Estimates, from a fitted model

For each compound: ML-estimated refractive index; ML-estimated shear modulus [GPa]; ML-estimated modulus of elasticity [GPa]; ML-estimated fundamental gap [eV]; ML-estimated total thermal conductivity [W m⁻¹ K⁻¹]
GeGa2O4 1.91 31.3 81 4.0 3.25
NaSmTe₁.₇Se₀.₃ 2.77 18.7 45.9 1.9 1.18
Bi₂ZnF₈ 1.71 28.0 73 4.6 0.95
HfInAg3Cl10 1.83 7.7 20.0 3.7 0.332
ScAl₀.₀₁Ga₀.₉₉B₂O₆ 1.86 95 251 5.9 11.3
CaLi₂Se₂O₈ 1.63 25.6 65 5.1 1.64
Zn₂P₂CuO₈ 1.72 37.5 100 3.2 3.03
GeC 2.77 164 368 2.6 536
Ca0.3645Ga0.0405Sr0.336Ba0.259F2 1.46 32.0 80 9.9 1.98
Pb2SiBr2O3 2.10 16.0 40.3 3.8 0.90
IrSc₃Cs₂F₁₅ 1.48 17.2 42.8 2.7 1.29
GdYbO₃ [Pnma, no. 62] 2.02 72 186 4.1 3.45
Pb₂Sm₂O₇ [Fd3̄m, no. 227] 2.28 72 183 2.6 1.86
Ca7Ti9GeO27 2.29 86 217 3.4 2.90
Mg₂CuAs₂O₈ 1.76 47.0 121 3.2 4.06
Sr3Ga2Pb3O12 2.16 53 136 2.4 2.14
NdPrO₃ 2.13 59 153 4.6 2.03
Ti₄Rb₅Cl₄O₁₆F 1.70 16.5 42.9 3.7 1.04
Cd₃YP₃ 3.69 35.3 90 1.1 3.08
CuClBiRu₂O₇ [Pbam, no. 55] 2.80 36.1 94 0.68 2.50
KCoBr₄O₁₂ 1.82 13.8 35.0 3.0 1.49
BiLaO₃ 2.34 34.3 90 2.7 1.42
Sm₀.₆₉Sr₀.₃₁MnO₃ 2.36 82 198 1.3 4.60
O₂H₈ZnCl₆ 1.55 5.8 14.6 6.8 1.04
Pd₂MnRbF₇ 1.66 22.3 58 2.9 2.01
Be₂K₂Si₂O₇ 1.56 44.5 111 7.1 3.08
InAgCH₂O₅ 1.77 19.9 53 3.6 1.44
WBa₂O₄ 2.20 57 147 0.75 6.6
InNa₂H₄BrO₄ 1.62 15.9 40.5 4.5 1.76
Cr₂K₃I₉ 2.41 6.8 17.5 1.4 0.51
TlIO₄ 2.05 14.2 36.8 3.6 1.10
BaGeS₃ [P31c, no. 159] 2.22 16.1 41.9 3.0 1.01